All results below come from a machine-learned surrogate that estimates what the named method would give; none is a calculation or measurement. Some random noise has been added.

When the Pt interstitial trapped by the Si3V complex in Ge (remark: all defects neutral) is treated with estimated HSE06, the incremental interstitial binding energy is 4.3 eV.
Method: estimated HSE06; property: interstitial-to-cluster binding energy; structure: an extra vanadium atom between lattice sites bound to a complex of one vacancy and one S on adjoining lattice sites in diamond cubic Si (remark: all defects neutral); value: 2.7 eV.
Checked the estimated HSE06 interstitial binding energy (relative to the existing neutral cluster and a distant neutral interstitial, positive if bound) for Zn at an interstitial site bound to the Se2V complex in diamond-cubic germanium and got about 3.29 eV.
The pair binding energy (neutral defects, > 0 is attractive) that estimated HSE06 assigns to a defect pair of Pd in an interstitial position and Ge-site Be in zinc blende SiGe (F-43m, compositionally ordered alloy) is 1.7 eV.
As for a Ta–Ta defect pair (TaSi–TaSi) in silicon-I, the pair binding energy (neutral pair from neutral constituents, > 0 is attractive) with estimated HSE06 comes out at about 2.1 eV.
Based on estimated HSE06, the interstitial detachment energy (cost of moving the added interstitial far from the cluster, all species neutral) for Na at an interstitial site bound to the vacancy-dopant cluster B2V in diamond cubic Si is estimated at 3.2 eV.
When an Ag–N defect pair (Ag_Si–N_i) in diamond cubic Si is treated with estimated HSE06, the pair binding energy for neutral defects (> 0 is attractive) is 1.37 eV.
Within estimated HSE06, the E_bind for neutral defects (isolated defects minus complex) for Te on Si's site next to interstitial Pd in diamond cubic Si (Fd-3m) comes to 0.6 eV.
Result for the complex formed when one Ta atom in an interstitial position joins the InV cluster in diamond cubic Si (remark: all defects neutral), estimated HSE06 level, interstitial trapping energy: about 2.31 eV.
Density functional theory with estimated HSE06 puts the interstitial-to-cluster binding energy for the O interstitial attached to the C3V complex in diamond cubic Si (Fd-3m) (remark: all defects neutral) at 1.39 eV.
[estimated HSE06] The E$_{b}$ (energy cost of separating the pair) for neutral pair from neutral constituents for Se on Si's site next to interstitial Au in diamond cubic Si (Fd-3m) is 1.2 eV.
Method: estimated HSE06; property: binding energy (positive if bound) for neutral defects; structure: C on Ge's site next to interstitial O in diamond-cubic Ge (Fd-3m); value: 0.6 eV.
This section concerns a cluster of three Al and one S substituted next to a vacancy in Si, whose total neutral-cluster binding energy in estimated HSE06 is 5.9 eV.
The estimated HSE06 value of the E_b (neutral pair from neutral constituents, positive if bound) for the Ag-Co pair (Ag_i–Co_i) in zinc-blende SiGe (an ordered alloy) is about 0.6 eV.
